Approximate values: calculated results with some random noise added.

Modelling the GaSb/Al0.25Ga0.75As0.25Sb0.75 heterojunction on GaSb(001) with approximate HSE06 with spin–orbit coupling, one finds that the electron barrier from the first layer into the second is 0.04 eV.
In approximate HSE06, the segregation energy (from the interior of Si0.25Ge0.75) associated with the H interstitial at the interface between the Ge layer and the underlying Si0.25Ge0.75(001) (1.59·10¹⁴ at./cm²) (remark: the alloy is an ordered stand-in) is about 0.1 eV.
Result for PtSeTe on Mo0.5W0.5Se2 (remark: this method failed a lab check: barrier for holes), approximate r2SCAN+rVV10 with HSE06 band edges level, hole barrier from the lower sheet into the upper: about -0.93 eV.
Going by approximate r2SCAN, the segregation energy at the deepest site for Al-doped Cu at 850 K should be about -0.12 eV.
When selenium incorporated on the sulfur sublattice adjacent to tantalum incorporated on the molybdenum sublattice (Se_S–Ta_Mo) in molybdenite (molybdenum disulfide) (P63/mmc) is treated with approximate r2SCAN, the binding energy (positive if they attract) (Se_S(0) + Ta_Mo(-1) → Se_S–Ta_Mo(-1)) is about -0.2 eV.
Property: lowest energy found relative to the nearest pair (charge -1, 4.56 Å apart); system: Li on Zn's site next to Mg on Zn's site in wurtzite ZnO (P63mc); approximate r2SCAN value: 0.22 eV.
Density functional theory with approximate r2SCAN puts the shift of the band offsets (In0.25Ga0.75N less GaN) for interstitial Cl at the In0.25Ga0.75N/GaN(0001) interface (2.85·10¹⁴ at./cm²) at 0.95 eV.
The approximate r2SCAN prediction for the top of the highest hop in which the guest moves of vacancy-assisted diffusion of substitutional phosphorus on silicon sites in C54 titanium disilicide is 0.7 eV.
For reference, the approximate HSE06 transition level below conduction band (+1/0) for interstitial nitrogen adjacent to interstitial nitrogen (N_i–N_i) in wurtzite aluminum nitride is 2.9 eV.
System: vacancy-assisted diffusion of substitutional yttrium on scandium sites in bixbyite scandium oxide (triply negative); functional: approximate r2SCAN; top of the highest hop in which the guest moves: about 2.88 eV.
